Estimated by a model fitted to DFT

gallium(III) nitride, Cu–Mg defect pair (Cu(i)–Mg(Ga)); ML-predicted HSE06; binding energy for Mg(Ga)⁻ + Cu(i)⁺ -> (Mg(Ga)-Cu(i))⁰ (isolated defects minus complex): 0.88 eV
monoclinic hafnium dioxide, Zr–As defect pair (ZrHf–AsO); ML-predicted HSE06; binding energy for As(O)²⁺ + Zr(Hf)⁰ -> (As(O)-Zr(Hf))²⁺ (isolated defects minus complex): 0.15 eV
monoclinic zirconium oxide, Mn–In defect pair (MnZr–InZr); surrogate HSE06; binding energy for EF at the CBM (isolated defects minus complex): -0.35 eV
wurtzite beryllia, vacancy–Te defect pair (VO–TeO); ML-predicted HSE06; binding energy for neutral defects (isolated defects minus complex): 1.31 eV